- La4NiIr (space group Pcca): ML-DFT (r2SCAN) √⟨v_F²⟩ 2.61 ×10⁵ m/s
- Ba<sub>2</sub>Si<sub>6</sub>Bi (space group P-3m1, No. 164): ML-DFT (r2SCAN) imaginary part of the dielectric constant at a wavelength of 633 nm 15.3
- NdSc<sub>2</sub>O<sub>6</sub> (space group P2<sub>1</sub>/c, No. 14): ML-r2SCANh (remark: 4f levels left out) estimated smallest direct gap 1.87 eV
- ScEr<sub>2</sub>TaN<sub>4</sub> (space group P2/m, No. 10): ML-DFT (r2SCAN) electronic density of states at the Fermi level N(E<sub>F</sub>) 0.226 per eV per atom
- LaRh<sub>2</sub>Si<sub>2</sub> (space group I4/mmm, No. 139): ML-DFT (r2SCAN) wavelength of the reflectance dip 491 nm
- Co2NbNa (space group P42/mmc): ML-DFT (r2SCAN) Im ε<sub>inter</sub> at ħω = 0.75 eV 34.8
- TaRh<sub>3</sub>Si<sub>4</sub> (space group Pmm2, No. 25): ML-DFT (r2SCAN) localised surface plasmon Q factor (−ε<sub>1</sub>/ε<sub>2</sub>) for 633 nm light 0.01
- CsNa<sub>2</sub>CdH<sub>5</sub> (space group I4/mcm, No. 140): ML-DFT (r2SCAN) energy offset between the first and second valence bands 0.783 eV
- Sr<sub>6</sub>Au<sub>2</sub>Al (space group Fmmm, No. 69): ML-r2SCAN+rVV10 ω<sub>p</sub>,max 3.31 eV
- YMg<sub>2</sub>Au<sub>4</sub>Ga (space group R-3m, No. 166): ML-DFT (r2SCAN) estimated band gap including spin-orbit coupling 0.00 eV
- AgMnS<sub>4</sub> (space group P2<sub>1</sub>/c, No. 14): ML-DFT (r2SCAN) electron spin polarisation at ε<sub>F</sub> 83 %
- HoMg(100)/Ta<sub>2</sub>O<sub>5</sub>(110) junction: ML-r2SCAN+rVV10 shortest distance across the interface 2.15 Å
- CaMgAu2 (space group P63mc): ML-r2SCAN+rVV10 Im ε<sub>inter</sub> at ħω = 3 eV 5.26
- ZrRh<sub>4</sub>Sn (space group P4/mmm, No. 123): ML-DFT (r2SCAN) Im ε<sub>inter</sub> at ħω = 1.5 eV 28.3
- MnCrSbO6 (space group P42nm): ML-r2SCAN+U shifted to the HSE06 gap Δn(589 nm) 0.150
- SrGdAgTe<sub>3</sub> (space group Cmcm, No. 63), at 300 K: ML-r2SCAN+rVV10 mode-heat-capacity-weighted average anharmonic linewidth as a percentage of frequency 3.61
- NiB(010)/monoclinic Al<sub>2</sub>O<sub>3</sub>(100) junction: ML-r2SCAN+rVV10 dipole potential step across the interface 0.70 eV
- Hf<sub>2</sub>Mg<sub>3</sub>Zr<sub>4</sub>Cu<sub>9</sub> (space group Cm, No. 8): ML-DFT (r2SCAN) calculated density 7.56 g/cm³
- BaSr<sub>3</sub>Fe (space group Pmn2<sub>1</sub>, No. 31): ML-r2SCAN+rVV10 ρλ product along the best axis 57.8 ×10⁻¹⁶ Ω m²
- Te<sub>18</sub>H<sub>6</sub>Mn<sub>3</sub>Se<sub>12</sub> (space group P2<sub>1</sub>/c, No. 14): ML-r2SCAN+rVV10 shifted to the HSE06 gap Δn(589 nm) 1.01
- Ru<sub>4</sub>AgGe<sub>5</sub> (space group P4/mmm, No. 123): ML-DFT (r2SCAN) ω<sub>p</sub>,max 5.24 eV
- LaAl<sub>5</sub>Fe<sub>4</sub>W<sub>8</sub>Au<sub>4</sub> (space group Cmc2<sub>1</sub>, No. 36): ML-DFT (r2SCAN) absolute DOS spin polarization at E<sub>F</sub> 0.6 %
- RaSi<sub>6</sub>N<sub>8</sub> (space group Imm2, No. 44): ML-DFT (r2SCAN) r2SCAN-calculated gap in the absence of spin-orbit effects 3.85 eV
- Li<sub>4</sub>Tl<sub>2</sub>IrPt (space group P-3m1, No. 164): ML-DFT (r2SCAN) Im ε<sub>inter</sub> at ħω = 0.75 eV 36.7
- CaZnMg<sub>3</sub> (space group I4mm, No. 107): ML-DFT (r2SCAN) density of states at the Fermi level 0.525 per eV per atom
- Na<sub>4</sub>Al<sub>4</sub>CdHg<sub>3</sub>H<sub>24</sub> (space group P312, No. 149): ML-r2SCAN shifted to the HSE06 gap index of refraction n for 589 nm light 1.93
- HgMn<sub>7</sub>Te<sub>8</sub> (space group F-43m, No. 216), at 300 K: ML-r2SCAN+rVV10 median MFP of heat-carrying phonons 63 nm
- Sc<sub>11</sub>Bi<sub>2</sub>Sb<sub>2</sub>Te<sub>7</sub> (space group Pm, No. 6): ML-r2SCAN+rVV10 electronic density of states at the Fermi level N(E<sub>F</sub>) 0.527 per eV per atom
- Ho<sub>2</sub>MgTiPd<sub>2</sub>S<sub>8</sub> (space group P2<sub>1</sub>/c, No. 14): ML-DFT (r2SCAN) IR intensity summed over all modes 6867 km/mol
- CuZn(110) on a Mo<sub>2</sub>N(101) (anti-anatase type) substrate: ML-r2SCAN+rVV10 (remark: this method failed a lab check) effective work of adhesion min(W<sub>sep</sub>, 2γ_metal) 2.71 J/m2
- Zr<sub>3</sub>Si (space group I-4, No. 82): ML-DFT (r2SCAN) reflectivity at 450 nm 49.5 %
- Mg<sub>5</sub>In<sub>12</sub>Al<sub>2</sub> (space group C2/m, No. 12): ML-DFT (r2SCAN) cohesive energy 2.34 eV/atom